- Mn6H14Cl2Bi2O2Pt in Pc: ML-r2SCAN+rVV10 me* 1.11 m_0
- silver nickel indium sulfide AgNi2InS4 in Cm: ML-DFT (r2SCAN) bulk modulus K 68 GPa
- SrAgAuTe2 in Cmme: ML-r2SCAN+rVV10 me* 0.33 m_0
- Si1−xSnx (x = 0.0625)–Si1−xGex (x = 0.84375) heterointerface, pseudomorphic on Si0.28125Ge0.71875(110): ML-HSE06 + spin-orbit coupling (remark: this method failed a lab check) CBM of the second layer relative to the first layer 0.39 eV
- BeS(110) with an YRh2(100) overlayer: ML-r2SCAN+rVV10 with HSE06 band edges (remark: this method failed a lab check) Schottky barrier height for electrons 1.55 eV
- IrO2(110)–monolayer HfS2 interface: ML-r2SCAN+rVV10 with HSE06 band edges (remark: this method failed a lab check) Schottky barrier height for electrons 0.98 eV
- Ag3PS4 in P4/nmm: ML-DFT (r2SCAN) r2SCAN electronic dielectric constant 6.51
- CaMn11Ni4N8O39 in C222: ML-r2SCAN+U hole mass 6.6 m_0
- a-As–Sb–Se (28 at.% As, 15 at.% Sb and 57 at.% Se): ML-r2SCAN+D3 (remark: a learned potential made the glass) energy of formation -0.07 eV/atom
- intermetallic CsDy2Cd7Ag in Pa-3: ML-DFT (r2SCAN) bulk modulus K 42.2 GPa
- V(110) bonded to CaO(001) (rock salt structure): ML-r2SCAN+rVV10 with HSE06 band edges Schottky barrier height for electrons 1.26 eV
- intermetallic PaPt3(221) surface in Pm-3m: ML-DFT (r2SCAN) work function Φ 4.11 eV